Properties predicted by machine learning for possibly hypothetical materials:

When Al2O3–HfO2–Nb2O5–Ta2O5 glass (34.1 mol% Al2O3, 41.3 mol% HfO2, 15.9 mol% Nb2O5, 8.7 mol% Ta2O5) is calculated with ML-r²SCAN with HSE06's shift (remark: a learned potential made the glass; this method failed a lab check), the estimated Tauc-plot optical bandgap is 4.45 eV.

We ran ML-r²SCAN with HSE06's shift on amorphous Ga69Si26Hf5 oxynitride with 17% N (remark: a learned potential made the glass; this method failed a lab check) and found that its estimated Tauc-plot optical bandgap is 3.82 eV.

When K2O–B2O3–SiO2–Al2O3 glass (32.2 mol% K2O, 32.2 mol% B2O3, 30.5 mol% SiO2, 5.1 mol% Al2O3) is calculated with ML-r²SCAN with HSE06's shift (remark: a learned potential made the glass; this method failed a lab check), the estimated Tauc-plot optical bandgap is 6.20 eV.

We ran ML-r²SCAN with HSE06's shift on SiO2–B2O3–MgO–CaO glass (52.8 mol% SiO2, 12.4 mol% B2O3, 18 mol% MgO, 16.9 mol% CaO) (remark: a learned potential made the glass; this method failed a lab check) and found that its estimated Tauc-plot optical bandgap is 6.75 eV.

We ran ML-r²SCAN with HSE06's shift on amorphous Al67Hf26W7 oxide (remark: a learned potential made the glass; this method failed a lab check) and found that its estimated Tauc-plot optical bandgap is 4.49 eV.

We ran ML-r²SCAN with HSE06's shift on TiO2–Ta2O5–HfO2 glass (82 mol% TiO2, 12.4 mol% Ta2O5, 5.6 mol% HfO2) (remark: a learned potential made the glass; this method failed a lab check) and found that its estimated Tauc-plot optical bandgap is 4.11 eV.

When TeO2–TiO2 glass (62 mol% TeO2, 38 mol% TiO2) is calculated with ML-r²SCAN with HSE06's shift (remark: a learned potential made the glass; this method failed a lab check), the estimated Tauc-plot optical bandgap is 3.57 eV.

We ran ML-r²SCAN with HSE06's shift on amorphous Si35Ti25Sb22Ta18 oxide (remark: a learned potential made the glass; this method failed a lab check) and found that its estimated Tauc-plot optical bandgap is 4.38 eV.